- FeY₄As₂S₁₀ (Pbcm): ML-DFT-r2SCAN valence-band hole effective mass 5.5 m0
- H₁₃C₁₃BrN₆O₂ (R3): ML-r2SCAN+rVV10 valence-band hole effective mass 10.1 m0
- CaFeSe2 (P-3m1): ML-DFT-r2SCAN valence-band hole effective mass 2.95 m0
- C₁₀H₁₆Cl₃N₅Ru (C2/c): ML-r2SCAN+rVV10 valence-band hole effective mass 20.5 m0
- NpNa₂Te₃ (C2/m): ML-r2SCAN+rVV10 valence-band hole effective mass 2.90 m0
- BiYAs₁₆S₂₀ (Pmna): ML-r2SCAN+rVV10 valence-band hole effective mass 2.59 m0
- SbS4Cl (P-1): ML-r2SCAN+rVV10 valence-band hole effective mass 1.72 m0
- SrTeN₂Cl₁₄ (P2/m): ML-r2SCAN+U+rVV10 valence-band hole effective mass 7.2 m0
- UMn₂K₂S₆ (C2/c): ML-DFT-r2SCAN valence-band hole effective mass 2.87 m0
- Sr₅NaGeSe₅ (P2): ML-DFT-r2SCAN valence-band hole effective mass 2.01 m0
- AcPtO₂Cl (P2₁): ML-r2SCAN+rVV10 valence-band hole effective mass 2.73 m0
- CuMn₄Rb₇Te₈ (I4̄m2): ML-DFT-r2SCAN valence-band hole effective mass 3.03 m0